Estimates for ideal, clean interfaces

Calculations on ZnRh2O4(100) deposited on ZnGa2O4(100) with ML-r²SCAN+rVV10 yield an ideal work of separation of 4.8 J m-2.
Calculations on PdSi(011) deposited on MoP(10-11) with ML-r²SCAN+rVV10 yield an ideal work of separation of 2.8 J m-2.
With ML-r²SCAN+rVV10, we obtain for Ir(111) in contact with tungsten carbide-structured TaN(10−10) (remark: this method has passed no lab check, and failed one on pairs that react) an ideal work of separation of 2.7 J m-2.
Calculations on RuAl(110) deposited on FeAl3Si2(001) with ML-r²SCAN+rVV10 yield an ideal work of separation of 4 J m-2.
Calculations on LaNi2(111) deposited on PdCoO2(01-12) with ML-r²SCAN+rVV10 yield an ideal work of separation of 2.7 J m-2.
With ML-r²SCAN+rVV10, we obtain for Pt(111) deposited on Co2FeAl(111) an ideal work of separation of 4.4 J m-2.
Calculations on Immm V3B4(001) on C2/m Ni3Sn4(001) with ML-r²SCAN+rVV10 yield an ideal work of separation of 3.2 J m-2.
With ML-r²SCAN+rVV10, we obtain for R-3m BaSiF6(11-20) on Fddd RuAl2(001) an ideal work of separation of 0.5 J m-2.
Calculations on Cd(10-11) deposited on Mo3Ga(111) with ML-r²SCAN+rVV10 yield an ideal work of separation of 2.8 J m-2.
With ML-r²SCAN+rVV10, we obtain for Y4C5(010) deposited on trigonal SiO2(01-11) (remark: this method failed a lab check: work of separation) an ideal work of separation of 2.8 J m-2.
With ML-r²SCAN+rVV10, we obtain for Sr(111) in contact with Al-terminated LiAlO2(101) (remark: this method failed a lab check: a work of adhesion's change between two substrates) an ideal work of separation of 1.6 J m-2.
With ML-r²SCAN+rVV10, we obtain for Li3As(0001) deposited on AlP(111)B an ideal work of separation of 0.6 J m-2.
With ML-r²SCAN+rVV10, we obtain for Ag2ZnSnS4(001) deposited on CaI2(0001) an ideal work of separation of 0.3 J m-2.
With ML-r²SCAN+rVV10, we obtain for ScNbO4(110) deposited on Ca2Nb2O7(110) an ideal work of separation of 1.1 J m-2.
With ML-r²SCAN+rVV10, we obtain for I4/mcm Mo2B(211) on Fm-3m Ni(110) an ideal work of separation of 4.5 J m-2.
Calculations on BaHCl(001) deposited on BaZrO3(100) with ML-r²SCAN+rVV10 yield an ideal work of separation of 0.8 J m-2.